# A fitted model's guesses for possibly hypothetical materials (not simulated directly)

ML-r2SCAN run on Ra2CeCr7As14O46 (Fdd2) finished: estimated band gap = 0.58 eV
ML-HSE06+D3 run on YAgSnS3 (No. 62) finished: estimated band gap = 1.89 eV
ML-r²SCAN+rVV10 run on Bi (No. 166), dilute limit of Mn doping finished: solution enthalpy referenced to the pure solute element = 1.04 eV
ML-r2SCAN run on YbNi4In (P-6m2) finished: plasma energy = 2.98 eV
ML-r2SCAN run on CuGa3P2Se2 (No. 42) (remark: without LO-TO splitting) finished: maximum zone-center phonon frequency (no LO-TO splitting) = 369 cm^-1
ML-r2SCAN run on TaAl2Re2O12 (No. 135), at 300 K finished: monoisotopic lattice thermal conductivity = 6.4 W/m·K
ML-r²SCAN+U run on Ga2Ni13GeO18 (No. 160) finished: incompressibility = 203 GPa
ML-r2SCAN run on Y3Ag4In4 (No. 71), V_Y (q = 0) center, Y-rich finished: energy of formation = 2.71 eV
ML-r²SCAN+rVV10 run on Sc2InSe (No. 194) finished: ΔH_f = -1.17 eV/atom
ML-r²SCAN+D4 run on InGaAg2As4Se12 (C2/c) finished: rigidity modulus = 10.3 GPa
ML-r2SCAN run on NiF2 (No. 136), (100)-oriented surface finished: surface energy σ = 0.87 J m⁻²
ML-r2SCAN run on Ni2PdO4 (No. 12) finished: rigidity modulus = 65 GPa
ML-r2SCAN run on Li2YbGeOS3 (No. 8) finished: static ε_r = 11.9
ML-r2SCAN run on YMgCo10 (No. 47), (011)-oriented surface finished: surface energy σ = 2.00 J m⁻²
an ML model of the study of a defect (r²SCAN+rVV10, against HSE06's band edges) run on CaAg2SiSe4 (No. 23), H_i center (remark: further charges may be stable) finished: defect formation energy at mid-gap under the most favorable growth conditions = 0.74 eV
ML-r²SCAN+rVV10 run on Bi(0001)/Na2O(111) interface (remark: this method failed a lab check) finished: interfacial work of separation = 0.30 J m⁻²
ML-r2SCAN run on La3Gd3Ni2Cl4O11 (No. 25), at 300 K finished: monoisotopic lattice thermal conductivity = 2.45 W/m·K
ML-r²SCAN+rVV10 run on phosphorene monolayer supported on VTe2 finished: unrelaxed W_sep = 0.30 J m⁻²
ML-r²SCAN+rVV10 run on Cd5Si2N6 (C2/c), (11-2) surface finished: ionization potential = 4.72 eV
ML-DD-r²SCANH with spin-orbit coupling run on Tl3Mn2PaSe6 (No. 12) finished: estimated band gap = 1.60 eV
ML-r2SCAN run on crystalline Tc3Ta–a-ZrO2 interface, with 2 O/nm² at the interface (remark: a learned potential made the glass) finished: rigid work of separation = 3.03 J m⁻²
ML-r2SCAN run on Ra2BiAlTe5 (No. 62) finished: incompressibility = 21.9 GPa
ML-r²SCAN+rVV10 run on Ta2GaC(0001)/LiF(100) interface (remark: this method failed a lab check) finished: interfacial work of separation = 0.42 J m⁻²
ML-r²SCAN+rVV10 run on HfTe (No. 225), pair of Te_Hf and Hf_Te antisite defects, charge: 0 finished: formation energy of a close antisite pair = 3.09 eV